Estimates for ideal, clean interfaces

[ML-estimated r²SCAN+rVV10] Cr5B3(101) [I4/mcm]/CaF2(110) [Fm-3m] (remark: this method failed a lab check: work of separation): ideal work of separation (W_sep) = 0.9 J/m2
[ML-estimated r²SCAN+rVV10] Pm-3m Sr3SnO(110) on Pnma Sr3GeO(010) (remark: this method failed a lab check: work of separation): ideal work of separation (W_sep) = 1.05 J/m2
[ML-estimated r²SCAN+rVV10] Fd-3m ZrMo2(110) on P63/mmc Ru(10-11): ideal work of separation (W_sep) = 5.42 J/m2
[ML-estimated r²SCAN+rVV10] Pnma YF3(010) on Pmna PdP2O6(010): ideal work of separation (W_sep) = 0.3 J/m2
[ML-estimated r²SCAN+rVV10] TaP(101) [I4_1md]/ZrAl3(001) [I4/mmm]: ideal work of separation (W_sep) = 2.81 J/m2
[ML-estimated r²SCAN+rVV10] Ti3SiC2(0001) [P6_3/mmc]/ZnO(0001)B [P6_3mc] (remark: this method failed a lab check: work of separation): ideal work of separation (W_sep) = 4.39 J/m2
[ML-estimated r²SCAN+rVV10] Co2AlSi2(0001) [P-3m1]/AgCuS(100) [Cmcm] (remark: this method failed a lab check: work of separation): ideal work of separation (W_sep) = 1.62 J/m2
[ML-estimated r²SCAN+rVV10] LaTe(100) [Fm-3m]/CoPt(101) [P4/mmm]: ideal work of separation (W_sep) = 2.35 J/m2
[ML-estimated r²SCAN+rVV10] Ti3O(0001) [P-31c]/PdCoO2(0001) [R-3m]: ideal work of separation (W_sep) = 7.8 J/m2
[ML-estimated r²SCAN+rVV10] LaTe(100) [Fm-3m]/TmIn3(100) [Pm-3m]: ideal work of separation (W_sep) = 1.64 J/m2
[ML-estimated r²SCAN+rVV10] TiAl(110) [P4/mmm]/NbRu(101) [P4/mmm]: ideal work of separation (W_sep) = 3.99 J/m2
[ML-estimated r²SCAN+rVV10] SiO2(10-11) [P3_221]/SrZrO3(001) [Pnma]: ideal work of separation (W_sep) = 2.38 J/m2